Estimated by a model fitted to DFT

zinc-blende SiGe, nearest-neighbor pair of a phosphorus atom occupying a silicon site and an iron atom occupying a germanium site, an ordered alloy
functional: ML-HSE06
binding energy with the Fermi level at the conduction band's bottom: 0.4 eV

4H-SiC [P63mc], single H interstitial and one Li atom in an interstitial position side by side
functional: surrogate HSE06
complex binding energy with E_F at mid-gap: 0.8 eV

fluorite CeO2, Mg on Ce's site next to Zn on Ce's site
functional: surrogate HSE06
pair binding energy (Mg_Ce(0) + Zn_Ce(-1) → Mg_Ce–Zn_Ce(-1)): 1.11 eV

Ge [Fd-3m], silicon migration by the interstitial mechanism, diamond-cubic, charge +2
functional: estimated r2SCAN
migration barrier: 1.04 eV

cuprite Cu2O, Sn interstitial carrying total charge 0
functional: ML-estimated HSE06
migration energy: 0.47 eV

wurtzite AlN, extra, interstitial Mn atom beside a Fe_Al substitution
functional: ML-HSE06
remark: shallow levels aren't counted
distance of the +1/0 level below the conduction band: 2.77 eV

diamond, As_C-Fe_i pair
functional: ML-predicted HSE06
fixed-charge binding energy (q = -1): 2.84 eV

c-Si, first-neighbour pair formed by a single Au atom replacing Si and a single Au atom replacing Si
functional: ML-predicted HSE06
neutral binding energy: 1.57 eV

α-Al2O3, nearest-neighbor pair of Ca at an Al site and a Be_Al substitution
functional: ML-estimated HSE06
binding energy (positive if they attract) (Be_Al(+1) + Ca_Al(0) → Be_Al–Ca_Al(+1)): 1.24 eV

GaAs [F-43m], C(i)^+2, zinc-blende
functional: ML-estimated HSE06
long-range migration barrier: 1.07 eV

monoclinic HfO2 [P21/c], first-neighbour pair formed by S occupying one O site and the Be_Hf substitutional defect
functional: surrogate HSE06
pair binding energy at total charge +2: 5.31 eV

α-quartz SiO2 [P3221], Al on Si's site next to interstitial H
functional: surrogate HSE06
equilibrium binding energy at the valence band's top: 0.33 eV

zinc-blende AlAs, one C atom in place of a host Al atom in the first coordination shell of the F interstitial
functional: estimated HSE06
Fermi-level-dependent binding energy at mid-gap: 0.89 eV

β-Ga2O3, one Li atom in place of a host Ga atom in the first coordination shell of a vacant Ga site
functional: estimated HSE06
defect-pair binding energy for Li_Ga(-1) + v_Ga(+1) → Li_Ga–v_Ga(0): 1.21 eV

rutile TiO2 [P42/mnm], nearest-neighbour pair of an interstitial O atom and the As-on-O substitution
functional: ML-estimated HSE06
remark: shallow levels aren't counted
+7/+5 thermodynamic level (from VBM): 0.9 eV

quartz-type GeO2, B_Ge-P_Ge pair
functional: surrogate HSE06
remark: shallow levels aren't counted
transition level above valence band (+1/0): 1.01 eV

HfZrO4 [Pc], mobile interstitial Sr [+2], ordered ferroelectric
functional: surrogate r2SCAN
migration barrier: 1.93 eV

tetragonal rutile SnO2, Mg on Sn's site next to interstitial H
functional: estimated HSE06
complex binding energy for total charge +1: 0.78 eV

wurtzite BeO, O on the Be site next to a Sr_Be substitution
functional: ML-HSE06
stabilization energy of the pair in O_Be(-4) + Sr_Be(0) → O_Be–Sr_Be(-4): 2.17 eV

ZrO2, interstitial Ti atom, q = +2, tetragonal
functional: ML-HSE06
migration barrier: 2.13 eV

InGaZnO4 [P2/m], Sr on Ga's site next to Sr on Zn's site, an ordered alloy
functional: estimated HSE06
remark: shallow levels aren't counted
transition level above valence band (0/-1): 0.78 eV

β-Si3N4, Mg on Si's site next to Zr on Si's site
functional: surrogate HSE06
binding energy, neutral complex from neutral partners: 0.55 eV

TaC, Al_C bound to a nearest-neighbour C vacancy, rock-salt
functional: estimated r2SCAN
migration enthalpy: 4.01 eV

hafnon, HfSiO4, Na on Hf's site next to interstitial C
functional: ML-estimated HSE06
binding energy associated with Na_Hf(-3) + C_i(+1) → Na_Hf–C_i(-2): 2.19 eV

In0.5Ga0.5As, with In and Ga in alternate (001) planes (the real alloy is mostly random), Sr atom occupying a Ga site paired with a Ta_In substitution
functional: ML-HSE06
binding energy of the pair in charge state 0: 0.4 eV

YF3 [Pnma], migration of interstitial Cu, orthorhombic, charge +2
functional: ML-r2SCAN
hopping barrier for long-range diffusion: 1.59 eV

MgO [Fm-3m], Ca on Mg's site next to N on O's site
functional: surrogate HSE06
fixed-charge binding energy for Ca_Mg(0) + N_O(+1) → Ca_Mg–N_O(+1): 0.11 eV

2H-WSe2 [P63/mmc], Ge on W's site next to a vacancy of W
functional: ML-predicted HSE06
remark: shallow levels aren't counted
0/-1 level relative to the VBM: 0.3 eV

bulk 2H-WS2, Ta_W substitution beside Ga replacing a S atom
functional: ML-predicted HSE06
binding energy (positive if they attract) (Ga_S(0) + Ta_W(-1) → Ga_S–Ta_W(-1)): 0.02 eV

wurtzite ZnO, Mo atom occupying a Zn site paired with Sb in place of one Zn atom
functional: estimated HSE06
binding energy in the neutral charge state: 0.14 eV

cubic Y2O3 [Ia-3], Cu_i-Na_i pair
functional: ML-estimated HSE06
binding energy (positive if they attract) (Cu_i(+1) + Na_i(+1) → Cu_i–Na_i(+2)): -0.1 eV

wurtzite GaN, substitutional Y on the Ga sublattice beside Na replacing a Ga atom
functional: ML-predicted HSE06
remark: shallow levels aren't counted
ε(-1/-2) measured down from the conduction band edge: 2.05 eV